ML estimates for materials that may not exist:

When a dilute solid solution of cobalt in W (Im-3m, #229) is calculated with ML-DFT-r2SCAN, the heat of solution from its element is 1.19 eV. We ran an ML model of a dielectric-dependent hybrid+SOC on the BaTiO3/LaIn0.25Al0.75O3 interface, pseudomorphic on LaAl0.75In0.25O3(001) (remark: this method failed a lab check) and found that its hole barrier from the first layer into the second is 0.37 eV. We ran ML-r²SCAN+U+rVV10 on Hf4Fe4Br3Cl21 (C2/m) and found that its formation energy is -1.69 eV/atom. We ran ML-DFT-r2SCAN on Cd2NiNpO6 (C2/m) and found that its mean electron effective mass is 6.2 m_e. We ran ML-r²SCAN+rVV10 on tetragonal BaCu2O2(100) with a paraelectric BaAl2O4(0001) overlayer (remark: this method failed a lab check) and found that its work of separation is 1.91 J/m². We ran ML-DFT-r2SCAN on Rb2Ti7RuC2 (P-42m, #111) and found that its shear modulus is 22.1 GPa. We ran ML-DFT-HSE06 on Ni6S7 (Pm-3n, #223) and found that its estimated band gap is 0.00 eV. We ran ML-DFT-HSE06 on Fr2K2Ba5Se7 (P-3m1, #164) and found that its estimated band gap is 2.82 eV. We ran ML-DFT-r2SCAN on the interface between Rh2Ge and CdS(10-10) and found that its interface energy is 1.03 J/m². When the (01-12) surface of Hf6OPb (R-3) is calculated with ML-DFT-r2SCAN, the work function is 3.70 eV. When P63/m Si3N4(10-10) on P-3m1 AgScSe2(10-12) is calculated with ML-r²SCAN+rVV10 with HSE06 band edges, the valence offset (film less substrate) is -1.65 eV. We ran ML-DFT-HSE06 on CsTlGa2S2Cl4 (P31, #144) and found that its estimated band gap is 4.26 eV. We ran ML-DFT-r2SCAN on the (110) TeO2 surface (Ima2, #46) (from the bulk band edges) and found that its ionization energy is 6.34 eV. We ran ML-r²SCAN+rVV10 with HSE06 band edges on a Ca self-interstitial in CaBe2As2 (P-3m1, #164) (in the growth environment that most promotes this defect) (remark: further charges may be stable) and found that its formation energy with Fermi level in mid gap is 3.89 eV. When SnS monolayer/Rh(100) is calculated with ML-r²SCAN+rVV10 with HSE06 band edges (remark: this method failed a lab check), the electron barrier is 0.62 eV.